These calculated values have been blurred a little, so none is exact.

The predicted barrier height for electrons going from the first layer to the second layer for Ba0.5Sr0.5Hf0.5Ti0.5O3/NaTaO3, coherently strained to (001)-oriented AgNbO3 (remark: this method failed a lab check: barrier for electrons), using approximate dielectric-dependent hybrid with spin–orbit coupling, is about -0.45 eV.
[approximate r2SCAN+rVV10 with HSE06 band edges] The barrier height for electrons going from the substrate to the film for Ia-3 La2O3(110) on Cmcm InI(001) is about 0.80 eV.
Note that the approximate r2SCAN with HSE06 band edges φBn for PtBi deposited on InGaAs2(110) (remark: this method failed its lab check) is 0.21 eV.
For Bi substituting for P at the In0.5Al0.5P/In0.5Ga0.5P(001) heterointerface (1.55·10¹⁴ at./cm²), the energy difference ΔE for P-site substitution in the first In0.5Ga0.5P atomic layer, measured from the main interface site expected from approximate DFT-r2SCAN is 0.14 eV.
The approximate DFT-HSE06 result for the barrier to long-range migration in three dimensions of Te migration by the vacancy mechanism in AlAs (F-43m, zinc-blende, on As's site, paired with a vacancy of As, charge 0) is 1.91 eV.
